| crystal | symmetry | case | method | remark | transition level above valence band (+1/0) [eV] |
|---|---|---|---|---|---|
| orthorhombic Al2Sr2O5 | Ima2 | point defect Nb_Al | ML-DFT-HSE06 | further charges may be stable | 3.47 |
| K12Ti11RuS30 | P1 | K vacancy | ML-r2SCAN with HSE06 band edges | further charges may be stable | 0.27 |
| monoclinic indium tantalate | P2/c | point defect W_Ta | ML-DFT-HSE06 | further charges may be stable | 3.94 |
| hexagonal Al3ScC3 | P6_3/mmc | point defect Si_Al | ML-DFT-HSE06 | further charges may be stable | 0.73 |
| Cu2HgSiTe3S | Cm | Mg on Cu's site | ML-DFT-HSE06 | further charges may be stable | 0.76 |
| monoclinic InZnAgSe3 | Cm | point defect Ga_In | ML-r2SCAN+rVV10 with HSE06 band edges | further charges may be stable | 0.01 |
| triclinic Cu3CaO4 | P-1 | point defect V_Cu | ML-r2SCAN with HSE06 band edges | further charges may be stable | 0.49 |
| rhombohedral La6SeO12 | R-3 | point defect Zr_La | ML-r2SCAN with HSE06 band edges | further charges may be stable | 2.61 |
| hexagonal CaBi2O7B2 | P6_3/m | point defect O_i | ML-DD-RSH-CAM | further charges may be stable | 1.10 |
| Zn2GaO2N | Cmc21 | interstitial H | ML-DFT-HSE06 | further charges may be stable | 2.66 |
| LaSiBO5 | P31 | N on O's site | ML-r2SCAN with HSE06 band edges | further charges may be stable | 0.61 |
| Rb3Ag3W2O6F6 | R-3 | N on O's site | ML-DFT-HSE06 | further charges may be stable | 0.45 |